Approximate values from a learned model (not simulated directly).

When C12F12BiBr3N2 (P-1) is calculated with ML-r2SCAN+rVV10 shifted to the HSE06 gap, the long-wavelength index of refraction is 1.78.

We ran ML-r2SCAN+U shifted to the HSE06 gap on orthorhombic Be31FeO32 (Fmm2) and found that its long-wavelength index of refraction is 1.69.

When orthorhombic RbNa2VO4 (Pnma) is calculated with ML-r2SCAN+U shifted to the HSE06 gap, the long-wavelength index of refraction is 1.73.

When monoclinic C3H4F4O (P2_1/c) is calculated with ML-r2SCAN+rVV10 shifted to the HSE06 gap, the long-wavelength index of refraction is 1.454.

When cubic Fr2TlScBr6 (Fm-3m) is calculated with ML-r2SCAN shifted to the HSE06 gap + spin-orbit coupling, the long-wavelength index of refraction is 1.90.

When monoclinic Na2Ga2As3 (P2_1/c) is calculated with ML-r2SCAN+rVV10 shifted to the HSE06 gap, the long-wavelength index of refraction is 3.07.

When tetragonal Cs2MnCl4 (dicesium manganese tetrachloride) (I4/mmm) is calculated with ML-r2SCAN+U+rVV10 shifted to the HSE06 gap, the long-wavelength index of refraction is 1.69.

We ran ML-r2SCAN shifted to the HSE06 gap + spin-orbit coupling on triclinic Y3Tl3ICl2F9 (P-1) and found that its long-wavelength index of refraction is 1.88.

When LuMnBO5 (P21/c) is calculated with ML-r2SCAN+U shifted to the HSE06 gap, the long-wavelength index of refraction is 2.20.

We ran ML-r2SCAN+rVV10 shifted to the HSE06 gap on monoclinic Sn12H12NO2Ta (P2_1) and found that its long-wavelength index of refraction is 3.00.

When orthorhombic Al2In2Se7 (Pnna) is calculated with ML-r2SCAN+rVV10 shifted to the HSE06 gap, the long-wavelength index of refraction is 2.57.

When hexagonal ordered Na2KAs0.5Sb0.5 (P-6m2) is calculated with ML-r2SCAN+rVV10 shifted to the HSE06 gap, the long-wavelength index of refraction is 2.65.

When triclinic C7H5BrN2O (P-1) is calculated with ML-r2SCAN+rVV10 shifted to the HSE06 gap, the long-wavelength index of refraction is 1.86.

When triclinic Ba2Be2SmCu3O8 (P-1) is calculated with ML-r2SCAN shifted to the HSE06 gap, the long-wavelength index of refraction is 2.16.

When monoclinic SrCaPbMoO6 (Pc) is calculated with ML-r2SCAN shifted to the HSE06 gap, the long-wavelength index of refraction is 2.26.

We ran ML-r2SCAN+rVV10 shifted to the HSE06 gap on Sr3ZrO2F6 (R-3m) and found that its long-wavelength index of refraction is 1.62.